Formula	Symmetry	Theory	Widest phonon gap [cm-1]
rhombohedral Cd4HgSe5	No. 160	ML-r2SCAN+rVV10	10
AgGaSeS	I212121	ML-r²SCAN	37
Bi2O2(SO4)	P21212	ML-r2SCAN+rVV10	282
orthorhombic CaSiO2	No. 74	ML-r²SCAN	91
hexagonal AlZnSc3S7	No. 173	ML-r²SCAN	36
orthorhombic GdNaP4N8	No. 62	ML-r²SCAN	59
rhombohedral KCrC2O6	No. 148	ML-r2SCAN+U	309
ZnInMoF6	P312	ML-r2SCAN+U	36
monoclinic Cu4ZnO5	No. 12	ML-r2SCAN+U	0
monoclinic CaAsP	No. 6	ML-r²SCAN	37
tetragonal AuMgO	No. 129	ML-r²SCAN	40
trigonal BiAsS3	No. 164	ML-r2SCAN+rVV10	2
zircon-type ErPO4	-	ML-r²SCAN	301
CsUO2(BO3)	P21/c	ML-r²SCAN	227
ErPO	Pnma	ML-r²SCAN	50
orthorhombic AgLaBaTe3	No. 62	ML-r2SCAN+rVV10	2
tetragonal SnLi2F6	No. 136	ML-r²SCAN	21
triclinic Bi2Ni2Pr	No. 1	ML-r²SCAN	7
trigonal Al2TeO6	No. 162	ML-r²SCAN	8
Li6In5Ga5Se12S4	I-4	ML-r²SCAN	32
hexagonal Li3P	No. 194	ML-r²SCAN	0
orthorhombic TaK3Se4	No. 62	ML-r2SCAN+rVV10	124
monoclinic BaPtP2O8	No. 12	ML-r²SCAN	208
Sr2PtI2	P-3m1	ML-r2SCAN+rVV10	7